* P2/c YTaO4(001) on Fdd2 TiP2S6(100): ML-r2SCAN+rVV10 with HSE06 band edges valence band lineup (YTaO<sub>4</sub> measured from TiP<sub>2</sub>S<sub>6</sub>) -1.85 eV
* monoclinic Ca<sub>4</sub>RaSe<sub>5</sub> (C2/m, monoclinic): ML-r2SCAN+rVV10 effective mass of electrons 0.43 m_e
* orthorhombic Zr<sub>3</sub>SiC (Cmcm, orthorhombic), (130)-oriented surface: ML-r2SCAN meta-GGA F adsorption energy (r2SCAN) -3.03 eV
* amorphous La<sub>0.95</sub>Bi<sub>0.05</sub>O<sub>x</sub>: ML-r2SCAN+rVV10 (remark: a learned potential made the glass) material density 6.34 g/cm^3
* tetragonal ThOTe (P4/nmm, tetragonal), at a temperature of 300 K: ML-r2SCAN meta-GGA phonon thermal conductivity of the isotopically pure crystal 5.4 W/(m K)
* trigonal K<sub>3</sub>Br<sub>2</sub>Cl (P-3m1, trigonal): ML-r2SCAN+rVV10 ΔE<sub>f</sub> -2.09 eV/atom
* orthorhombic NbMn<sub>2</sub>S<sub>4</sub> (Imma, orthorhombic): ML-r2SCAN meta-GGA ΔE<sub>f</sub> -1.07 eV/atom
* CoSi(100)/Ca<sub>4</sub>Sb<sub>2</sub>O(001) contact: ML-r2SCAN+rVV10 with HSE06 band edges (remark: this method failed a lab check) Schottky barrier to the conduction band 0.66 eV
* rhombohedral Cd<sub>2</sub>Ge<sub>4</sub>I<sub>3</sub>Cl<sub>9</sub> (R3, rhombohedral), (11-23)-oriented surface: ML-r2SCAN+rVV10 ionization energy 6.49 eV
* trigonal Ag<sub>2</sub>SnSe<sub>2</sub> (P-3m1, trigonal): ML-r2SCAN meta-GGA hole effective mass m<sub>p</sub>* 0.39 m_e
* La3Ga6Fe12Co4 (P42/mmc), (101) surface: ML-RPBE E<sub>ad</sub> of H using RPBE -0.69 eV
* Nb6PtSb (Pm-3): ML-r2SCAN meta-GGA predicted band gap E<sub>g</sub> 0.00 eV